SrGa2SiO3N2 (No. 156), (11-22)-oriented surface
functional: ML-r²SCAN
surface formation energy: 1.52 J/m²

AuGa (C2/m), (40-1) surface
functional: ML-r2SCAN+rVV10
surface formation energy: 0.98 J/m²

HfZn2Cu5 (No. 139), (001)-oriented surface
functional: ML-r²SCAN
surface formation energy: 1.58 J/m²

AgTmTe2 (No. 156), (01-11)-oriented surface
functional: ML-r2SCAN+rVV10
surface formation energy: 0.45 J/m²

Mn3CoNi4B4O16 (No. 65), (010)-oriented surface
functional: ML-r2SCAN+U
surface formation energy: 1.12 J/m²

Zr3Cu2Mo3W3 (No. 59), (011)-oriented surface
functional: ML-r²SCAN
surface formation energy: 2.66 J/m²

Sc2Fe3Co (No. 63), (010)-oriented surface
functional: ML-r²SCAN
surface formation energy: 2.09 J/m²

Zr5Ge3 (No. 140), (110)-oriented surface
functional: ML-r²SCAN
surface formation energy: 1.88 J/m²

Cs3MnF7 (No. 127), (001)-oriented surface
functional: ML-r2SCAN+U
surface formation energy: 0.21 J/m²

Ho2V2C3 (No. 12), (001)-oriented surface
functional: ML-r²SCAN
surface formation energy: 1.79 J/m²

K3RbCa2Ce2Te8 (No. 2), (11-1)-oriented surface
functional: ML-r2SCAN+rVV10
surface formation energy: 0.38 J/m²

Cu3TaTe2Se2 (No. 35), (100)-oriented surface
functional: ML-r²SCAN
surface formation energy: 0.43 J/m²

Ta3Co3Sb4 (I-43d), (110) surface
functional: ML-r2SCAN+rVV10
surface formation energy: 1.60 J/m²

CsZn2Cd2Ga5Se12 (No. 14), (100)-oriented surface
functional: ML-r2SCAN+rVV10
surface formation energy: 0.41 J/m²

C16H12O2S2 (No. 14), (011)-oriented surface
functional: ML-r2SCAN+rVV10
surface formation energy: 0.13 J/m²

Na2SnPb (No. 129), (111)-oriented surface
functional: ML-r²SCAN
surface formation energy: 0.31 J/m²